Approximate values from a learned model for possibly hypothetical materials (not simulated directly)

When Pd2CoSc3 (space group P4/mmm) is calculated with ML-r2SCAN meta-GGA, the interband ε2 (1.5 eV) is 13.1.
We ran ML-r2SCAN meta-GGA on C12H10V2O6 (space group P3c1) and found that its r2SCAN gap without the coupling is 2.68 eV.
When BaZnO2 (01-12) (P3_121) covered by Ti3AlC (100) (Pm-3m) is calculated with ML-r2SCAN+rVV10, the interface dipole is 1.53 eV.
We ran ML-r2SCAN meta-GGA on Ge3Pb2O25P6 (space group P-31c) and found that its vibrational free energy (600 K) is -5 meV/atom.
We ran ML-r2SCAN meta-GGA on Pd6Ca2B3 (space group P-62m) and found that its Debye temperature is 360 K.
When CuCaHgS3 (space group C2/m) is calculated with ML-r2SCAN meta-GGA, the Debye temperature is 220 K.
We ran ML-r2SCAN + spin-orbit coupling on PtRa6S5 (space group C2/m) and found that its valence spin splitting is 0.00 meV.
When Tm3Ho2Nd4Br3O12 (space group P3m1) is calculated with ML-HSE06 hybrid DFT (remark: 4f levels left out), the predicted least direct gap is 4.74 eV.
When Li5AlCrCu3 (space group P4mm) is calculated with ML-r2SCAN meta-GGA, the interband ε2 (0.75 eV) is 50.1.
We ran ML-r2SCAN+rVV10 on ZnSe2O6F2 (space group P-3) (T = 300 K) and found that its median lifetime (heat carriers) is 4.7 ps.
When Co6ZrGe4 (space group P-6m2) is calculated with ML-r2SCAN meta-GGA, the Poisson ratio is 0.282.
When V2Mo4O17 (space group P-1) is calculated with ML-r2SCAN meta-GGA, the predicted least direct gap is 1.74 eV.